Machine-learning estimates, not calculations

## iron(110)/dimolybdenum nitride (100) interface
ML-estimated r2SCAN+rVV10 results
work of separation W_sep: 4.08 J/m²

## Fm-3m Ca(110) on P6222 NbGe2(10-10)
ML-estimated r2SCAN+rVV10 results
work of separation W_sep: 2.35 J/m²

## tantalum dioxide (100)/aluminum tantalate (010) interface
ML-estimated r2SCAN+rVV10 results
remark: this method failed a lab check: work of separation
work of separation W_sep: 1.69 J/m²

## Pm-3m LaPb3(100) on C2/m NbTe2(20-1)
ML-estimated r2SCAN+rVV10 results
work of separation W_sep: 1.13 J/m²

## Cmcm V2B3(111) on R-3m RbLaS2(10-14)
ML-estimated r2SCAN+rVV10 results
remark: this method failed a lab check: work of separation
work of separation W_sep: 1.03 J/m²

## C2/m CoGe(100) on Pnma TiSi(001)
ML-estimated r2SCAN+rVV10 results
work of separation W_sep: 2.71 J/m²

## Ti3AlN(110)/V8N(110) interface
ML-estimated r2SCAN+rVV10 results
work of separation W_sep: 4.99 J/m²

## Li2AgSb(110)/AgScO2(01-12) interface
ML-estimated r2SCAN+rVV10 results
work of separation W_sep: 1.28 J/m²

## YZn(100)/germanium(111) interface
ML-estimated r2SCAN+rVV10 results
remark: this method failed a lab check: work of separation
work of separation W_sep: 2.83 J/m²

## AuZn(111)/chromium aluminum carbide (0001) interface
ML-estimated r2SCAN+rVV10 results
work of separation W_sep: 3.72 J/m²

## Fe(110) on NiSi(111) (MnP structure)
ML-estimated r2SCAN+rVV10 results
remark: this method has passed no lab check, and failed one on pairs that react
work of separation W_sep: 4.07 J/m²

## TaMoN(001)/zinc tungstate (111) interface
ML-estimated r2SCAN+rVV10 results
remark: this method failed a lab check: work of separation
work of separation W_sep: 1.2 J/m²